README: all listed values are machine-learned estimates of what the stated method would give and should not be cited as calculations or measurements. Some random noise has been added.

Within ML-estimated r2SCAN, the best-site segregation energy for Mg at a site normally held by Ge placed at the Sb-on-Ge(110) interface (remark: an idealized interface) comes to about -1.3 eV.
The interfacial dopant segregation energy that ML-estimated r2SCAN assigns to Si on a host lattice site at the interface between Mo3Ge and Ge(111) (remark: an idealized interface) is -1.1 eV.
Applied to one N atom in an interstitial position at the Ge(110) face beneath a layer of AuGa (remark: an idealized interface), ML-estimated r2SCAN gives the minimum segregation energy (interface minus semiconductor interior, at the most favourable site) as about -2.6 eV.
Next is the TiN/Ge(110) heterointerface hosting substitutional In on the Ge site (remark: an idealized interface), where ML-estimated r2SCAN puts the interfacial segregation energy at -0.9 eV.
Question: For interstitial Nb at the buried interface of Cr-covered SiGe(110) (remark: an idealized interface), what is the dopant segregation energy in ML-estimated r2SCAN? Answer: about -2.11 eV.
The segregation energy (negative when the best interface site is more stable than a site inside the semiconductor) that ML-estimated r2SCAN assigns to the Mn interstitial at the boundary between Ge(111) and a film of Sr (remark: an idealized interface) is -1.5 eV.
For reference, the ML-estimated r2SCAN dopant segregation energy for Sn at a site normally held by Ge at the buried interface of VIr3 (relaxed from COD 1538096)-covered Ge(001) (remark: an idealized interface) is -0.4 eV.
The short answer is that the ML-estimated r2SCAN segregation energy (minimum dopant energy over interface sites minus its energy within the semiconductor) for one Cl atom in an interstitial position located at the SiGe(110)/NiSi2 (fluorite type) boundary (remark: an idealized interface) is about -0.9 eV.
Based on ML-estimated r2SCAN, the dopant segregation energy for Ni at an interstitial site at the plane of contact between PdSn (relaxed from COD 9008938) and Si(111) (remark: an idealized interface) is estimated at -1.1 eV.
For interstitial Mn in the interfacial region of GdSi (FeB type)/Ge(110) (remark: an idealized interface), the ML-estimated r2SCAN interfacial dopant segregation energy is -3.41 eV.
